Machine-learning estimates, not calculations

Formula, Theory, Remark, Result
V2C (110) with a Ru (0001) overlayer, estimated r2SCAN+rVV10, "this method has passed no lab check, and failed one on pairs that react", work of separation (WoS) 5.2 J/m2
MgO (100) [Fm-3m] on Ba2SnO4 (001) [I4/mmm], estimated r2SCAN+rVV10, -, work of interfacial separation 0.8 J/m2
FeAl3Si2 (001) [Pbcn] on V3B4 (001) [Immm], estimated r2SCAN+rVV10, -, work of interfacial separation 4.5 J/m2
Zr (0001) [P6_3/mmc] on YI3 (0001) [R-3], estimated r2SCAN+rVV10, this method failed a lab check: work of separation, work of interfacial separation 0.6 J/m2
P6/mmm LaGa2(0001) on P4/mmm PdHg(110), estimated r2SCAN+rVV10, -, work of interfacial separation 2.4 J/m2
LaPO4 (010) with a V (110) overlayer, estimated r2SCAN+rVV10, this method failed a lab check: a work of adhesion's change between two substrates, work of separation (WoS) 1 J/m2
I4/mcm Cr5B3(112) on I4/mmm Pa(101), estimated r2SCAN+rVV10, -, work of interfacial separation 4.8 J/m2
V3Sn (100) [Pm-3n] on VH2 (110) [Fm-3m], estimated r2SCAN+rVV10, -, work of interfacial separation 3.4 J/m2
K (110) [Im-3m] on FeRh (100) [Pm-3m], estimated r2SCAN+rVV10, -, work of interfacial separation 1.3 J/m2
SnO (001) [P4/nmm] on InAs (100) [F-43m], estimated r2SCAN+rVV10, -, work of interfacial separation 0.4 J/m2
CrN (100) [Fm-3m] on BaTiO3 (110) [P4mm], estimated r2SCAN+rVV10, -, work of interfacial separation 1.3 J/m2
V2AlC (0001) [P6_3/mmc] on LaNi2 (111) [Fd-3m], estimated r2SCAN+rVV10, -, work of interfacial separation 3 J/m2